Output of a DFT surrogate (not simulated directly).

triclinic Sn8Ga2BeH (#1) by ML-r²SCAN → speed of sound (longitudinal) 3.50 km s⁻¹
monoclinic PdPt2Ca2 (#15) by ML-r²SCAN → speed of sound (longitudinal) 3.90 km s⁻¹
tetragonal Rh6ZrSc (#123) by ML-r²SCAN → speed of sound (longitudinal) 5.88 km s⁻¹
Ni(ScF4)F (C2/c) by ML-r2SCAN+U → speed of sound (longitudinal) 6.80 km s⁻¹
monoclinic In6Rh5Ni (#10) by ML-r²SCAN → speed of sound (longitudinal) 4.75 km s⁻¹
tetragonal In8PdAl2 (#123) by ML-r²SCAN → speed of sound (longitudinal) 3.19 km s⁻¹
tetragonal AuPt2LaSi (#129) by ML-r²SCAN → speed of sound (longitudinal) 3.72 km s⁻¹
cubic GaAuFe6 (#200) by ML-r²SCAN → speed of sound (longitudinal) 4.97 km s⁻¹
tetragonal InFrGeCl6 (#126) by ML-r2SCAN+rVV10 → speed of sound (longitudinal) 2.92 km s⁻¹
hexagonal Al3V6Co2Ba (#191) by ML-r²SCAN → speed of sound (longitudinal) 5.52 km s⁻¹
monoclinic Ba6O3NF2 (#12) by ML-r²SCAN → speed of sound (longitudinal) 4.17 km s⁻¹
monoclinic iridium diarsenide (#14) by ML-r²SCAN → speed of sound (longitudinal) 5.42 km s⁻¹
Lu2PdSi3 (C2221) by ML-r²SCAN → speed of sound (longitudinal) 4.97 km s⁻¹
CaAcRu5Ga2 (P4/mmm) by ML-r²SCAN → speed of sound (longitudinal) 4.30 km s⁻¹
monoclinic PtIn5Zn7Ta35 (#12) by ML-r²SCAN → speed of sound (longitudinal) 4.16 km s⁻¹
orthorhombic Ir2Sc7S2 (#44) by ML-r²SCAN → speed of sound (longitudinal) 5.23 km s⁻¹